Within ML-DFT (r2SCAN), a neutral Se vacancy in Ca2GeSe4 (Pnma) (Se-rich) is found to have a defect formation energy of 2.1 eV.
crystalline TaWN2 on amorphous HfO2 was studied in ML-DFT (r2SCAN) (remark: a learned potential made the glass), where its unrelaxed work of separation equals 1.4 J/m².
Within ML-DFT (r2SCAN), tetragonal ordered ZnSn0.5Si0.5As2 (I-4, no. 82) is found to have a predicted band gap of 1.0 eV.
CaMg2As2 (0001) [P-3m1] with a Ta2Se (001) [P4/nmm] overlayer was studied in ML-r2SCAN+rVV10 with HSE06 band edges (remark: this method failed a lab check), where its electron barrier equals 1.6 eV.